The numbers that follow are not calculations or measurements: all are machine-learned estimates of what the specified method would give. Some random noise has been added.

Next is substitutional S on the Si site in the interfacial region of ErSi/SiGe(001) (remark: an idealized interface), where ML-predicted r2SCAN puts the dopant segregation energy (positive if the dopant prefers the semiconductor interior to every interface site) at -5.01 eV.
Going by ML-predicted r2SCAN, the interfacial work of separation for the Fe(110)/baddeleyite-type ZrO2(001) boundary decorated with Si at 1 monolayer coverage (remark: not checked against measurements) should be 0.9 J/m².
The ML-predicted r2SCAN number for the energy of segregation (dopant at the optimal interface site minus dopant in the semiconductor) of the Hf_i defect at the boundary between Si(111) and a film of PdCoO2 (remark: an idealized interface) is -4.0 eV.
The table lists the ML-predicted r2SCAN segregation energy (minimum dopant energy over interface sites minus its energy within the semiconductor) for a single Sn atom replacing Si at the interface of Si(001) with an overlayer of PdSn3 (remark: an idealized interface) as -1.04 eV.
The ML-predicted HSE06 value of the binding energy for Ge (Fd-3m) containing interstitial Na and the N interstitial as nearest neighbours (remark: all defects neutral) is about 1.29 eV.
For reference, the ML-predicted r2SCAN segregation energy per atom (most stable interface position minus a position inside the semiconductor) for an interstitial Mn atom placed at the MgIn (relaxed from COD 1538230)-on-Si(001) interface (remark: an idealized interface) is -1.6 eV.
If you need the relaxed separation energy per unit area for a film of Al3Sc(111) on C40-type TaSi2(0001) with 7.6e14 Mg atoms per square centimetre at the interface (remark: not checked against measurements), ML-predicted r2SCAN gives about 1.5 J/m².
Within the ML-predicted HSE06 approximation, the pair binding strength (energy by which the neutral pair lies below its separate neutral constituents) for the Zr interstitial directly beside the Se-on-Si substitution in SiGe, ordered as zinc blende (the real alloy is random) takes the value 1.8 eV.
Next is the Ni interstitial directly beside a single Ru atom replacing Si in SiGe, where ML-predicted HSE06 puts the pair stabilization energy (energy saved by combining two neutral defects into a neutral complex) at 1.3 eV.
Evaluating the segregation energy (dopant energy at the best interface site minus that inside the semiconductor) for the Zr interstitial placed at the La2Ni3-on-Si(110) interface (remark: an idealized interface) with ML-predicted r2SCAN gives -2.15 eV.
In ML-predicted r2SCAN+rVV10, the relaxed adhesion energy (work per area to split the interface, minimized over which surface keeps the impurity) associated with the AgMg(110)/TiSi-ended Ti5Si3(10-11) (Mn5Si3 structure) junction incorporating 9.0 atoms of B per square nanometre (remark: this method has passed no lab check, and failed one on pairs that react) is 2.2 J/m2.
ML-predicted HSE06 predicts the capture energy (drop in energy on adding one neutral interstitial to the neutral cluster) for the Li interstitial added to a cluster of one In substituted next to a vacancy in Ge (Fd-3m) to be 1.07 eV.
With exchange and correlation described by ML-predicted HSE06, the binding energy (neutral pair relative to its separate neutral parts, positive if bound) for a defect pair in rutile TiO2 with an interstitial Na atom next to N at a site normally held by O is about 2.30 eV.
Q: What is the ML-predicted HSE06 binding energy (separated minus paired, all defects neutral) for Ti on the Al sublattice directly beside substitutional F on the O site in θ-Al2O3? A: about 0.54 eV.
ML-predicted r2SCAN predicts the segregation energy per dopant atom for As on the Ge sublattice at the junction of GdSi2 and Ge(001) (remark: an idealized interface) to be -1.9 eV.
Within the ML-predicted HSE06 approximation, the pair dissociation energy (energy needed to split the neutral pair into isolated neutral defects) for the nearest-neighbour configuration of Au substituting for Si and a vacant Si site in β-Si3N4 takes the value 3.94 eV.
